Surrogate-model predictions for real and hypothetical materials

Calculations on Cu1 K2 O10 Ti3 W1 [Pc] with ML-r²SCAN+U yield an effective hole mass for density of states calculations of 10.1 m_e.
Calculations on Ba1 Cs1 H6 Rh1 [F-43m] with ML-r2SCAN meta-GGA yield an effective hole mass for density of states calculations of 39.0 m_e.
With ML-r²SCAN+rVV10, we obtain for Ba2NiAlN3 [P21/c] an effective hole mass for density of states calculations of 6.1 m_e.
Calculations on C16H16BLaP [P-3m1] with ML-r²SCAN+rVV10 yield an effective hole mass for density of states calculations of 7.0 m_e.
With ML-r²SCAN+rVV10, we obtain for C10H8ClN3O4 [P2_1] an effective hole mass for density of states calculations of 8.7 m_e.
Calculations on Cs2C5 [P42/n] with ML-r²SCAN+rVV10 yield an effective hole mass for density of states calculations of 11.1 m_e.
Calculations on Bi3 O7 Ru1 [C222_1] with ML-r2SCAN meta-GGA yield an effective hole mass for density of states calculations of 2.75 m_e.
With ML-r²SCAN+rVV10, we obtain for C2 N2 S2 Zn1 [P-1] an effective hole mass for density of states calculations of 4.3 m_e.
With ML-r²SCAN+rVV10, we obtain for Cs2 Ge3 S8 Se1 [P4_3] an effective hole mass for density of states calculations of 8.1 m_e.
With ML-r2SCAN meta-GGA, we obtain for K3FrCr2O8 [P-3m1] an effective hole mass for density of states calculations of 13.3 m_e.
With ML-r2SCAN meta-GGA, we obtain for Na1 O8 S2 Y1 [P2_1/m] an effective hole mass for density of states calculations of 9.3 m_e.
Calculations on Fe1 O8 Sc3 Zn2 [R-3m] with ML-r²SCAN+U yield an effective hole mass for density of states calculations of 5.5 m_e.
With ML-r2SCAN meta-GGA, we obtain for Ge3 O8 Zr1 [P1] an effective hole mass for density of states calculations of 7.6 m_e.
With ML-r2SCAN meta-GGA, we obtain for F6 In1 Rb1 Zn1 [Imma] an effective hole mass for density of states calculations of 4.3 m_e.
Calculations on ZnTiO3 [R3c] with ML-r2SCAN meta-GGA yield an effective hole mass for density of states calculations of 5.4 m_e.
With ML-r2SCAN meta-GGA, we obtain for Ga35 Mn1 N36 [Cm] an effective hole mass for density of states calculations of 3.46 m_e.
Calculations on NiMg2F6 [P42/mnm] with ML-r2SCAN meta-GGA yield an effective hole mass for density of states calculations of 20.8 m_e.
Calculations on Ba1 F6 Mg1 [P-1] with ML-r²SCAN+U yield an effective hole mass for density of states calculations of 10.8 m_e.
Calculations on Cl6 Ge1 I2 Sr1 Tl4 [P1] with ML-r²SCAN+rVV10 yield an effective hole mass for density of states calculations of 1.60 m_e.
Calculations on BaCaMnS3 [Cmcm] with ML-r²SCAN+rVV10 yield an effective hole mass for density of states calculations of 4.9 m_e.
Calculations on Hf6 O14 [P-1] with ML-r²SCAN+rVV10 yield an effective hole mass for density of states calculations of 5.3 m_e.
With ML-r²SCAN+rVV10, we obtain for Rb2 S2 Te1 [Cmc2_1] an effective hole mass for density of states calculations of 2.72 m_e.
With ML-r²SCAN+rVV10, we obtain for C17H15ClN2O3 [P-1] an effective hole mass for density of states calculations of 8.3 m_e.
Calculations on Co2 Se5 Y2 [Cm] with ML-r²SCAN+rVV10 yield an effective hole mass for density of states calculations of 2.58 m_e.
Calculations on Rb2SnUSe4 [P2/m] with ML-r²SCAN+rVV10 yield an effective hole mass for density of states calculations of 2.04 m_e.
Calculations on Ba1 Ga2 Ge1 Te6 [C2/c] with ML-r²SCAN+rVV10 yield an effective hole mass for density of states calculations of 1.05 m_e.
With ML-r²SCAN+rVV10, we obtain for K1 P1 Sn1 [P6_3mc] an effective hole mass for density of states calculations of 1.44 m_e.
With ML-r²SCAN+rVV10, we obtain for Nb2SiSe4 [P21/c] an effective hole mass for density of states calculations of 1.47 m_e.
Calculations on K2Y2O(AlO3)2 [P21/c] with ML-r2SCAN meta-GGA yield an effective hole mass for density of states calculations of 9.4 m_e.
With ML-r2SCAN meta-GGA, we obtain for Ca1 Eu1 F4 [Cmcm] an effective hole mass for density of states calculations of 34.0 m_e.
With ML-r2SCAN meta-GGA, we obtain for Tl2Cr2PuS6 [C2/m] an effective hole mass for density of states calculations of 2.47 m_e.
With ML-r²SCAN+rVV10, we obtain for FrCsSrI2Cl2 [I4/mmm] an effective hole mass for density of states calculations of 5.8 m_e.